Machine-learning estimates, not calculations

Pt(111) deposited on TiN(110) was studied in ML-estimated r2SCAN+rVV10 (remark: this method has passed no lab check, and failed one on pairs that react), where its ideal work of separation equals 4.02 J/m².
R-3c LaCuO3(11-20) on Immm Na2PtO2(001) was studied in ML-estimated r2SCAN+rVV10 (remark: this method failed a lab check: work of separation), where its ideal work of separation equals 1.23 J/m².
Within ML-estimated r2SCAN+rVV10, a Be(0001) [P6_3/mmc]/Zr5Al3C(0001) [P6_3/mcm] stack is found to have an ideal work of separation of 3.2 J/m².
Within ML-estimated r2SCAN+rVV10, a CaCd2P2(10-11) [P-3m1]/HfO2(10-1) [P2_1/c] stack is found to have an ideal work of separation of 1.01 J/m².
Within ML-estimated r2SCAN+rVV10, Pm-3m RbCaF3(110) on Fm-3m BaS(100) is found to have an ideal work of separation of 0.49 J/m².
Sc(0001) deposited on B-terminated ReB2(0001) was studied in ML-estimated r2SCAN+rVV10 (remark: this method has passed no lab check, and failed one on pairs that react), where its ideal work of separation equals 5.13 J/m².
a MoSi2(101) [I4/mmm]/BaTiO3(100) [P4mm] stack was studied in ML-estimated r2SCAN+rVV10 (remark: this method failed a lab check: work of separation), where its ideal work of separation equals 1.94 J/m².
Within ML-estimated r2SCAN+rVV10, C2/c Ta6S(100) on P63/mmc Ti2InN(0001) is found to have an ideal work of separation of 4.02 J/m².
Within ML-estimated r2SCAN+rVV10, an YNbO4(22-1) [C2/c]/BiI3(0001) [R-3] stack is found to have an ideal work of separation of 0.32 J/m².
W(110) deposited on CoSi(001) was studied in ML-estimated r2SCAN+rVV10 (remark: this method has passed no lab check, and failed one on pairs that react), where its ideal work of separation equals 4.79 J/m².
Within ML-estimated r2SCAN+rVV10, a LaZn(100) [Pm-3m]/MgAu(110) [Pm-3m] stack is found to have an ideal work of separation of 2.03 J/m².
a La2Hf2O7(110) [Fd-3m]/MgF2(100) [P4_2/mnm] stack was studied in ML-estimated r2SCAN+rVV10, where its ideal work of separation equals 0.67 J/m².